ML estimates for real and hypothetical materials (not simulated directly)

Calculations on Cu8Na3S6 (space group C2/m) with ML-r2SCAN meta-GGA yield an elastic constant C13 of 37 GPa.

With ML-r2SCAN meta-GGA, we obtain for Nb3Mn2Zn (space group P4/mmm) an elastic constant C13 of 134 GPa.

Calculations on Cu5NiSc6 (space group Immm) with ML-r2SCAN meta-GGA yield an elastic constant C13 of 70 GPa.

Calculations on PtAu (space group Pnma) with ML-r2SCAN meta-GGA yield an elastic constant C13 of 171 GPa.

Calculations on BaCu2Ga2Al (space group Cmcm) with ML-r2SCAN meta-GGA yield an elastic constant C13 of 38 GPa.

With ML-r2SCAN meta-GGA, we obtain for Al2AuPt3 (space group P21/m) an elastic constant C13 of 146 GPa.

Calculations on As2SnS4 (space group R-3m) with ML-r²SCAN+rVV10 yield an elastic constant C13 of 21 GPa.

With ML-r2SCAN meta-GGA, we obtain for dysprosia (Dy2O3) (space group P-3m1) an elastic constant C13 of 96 GPa.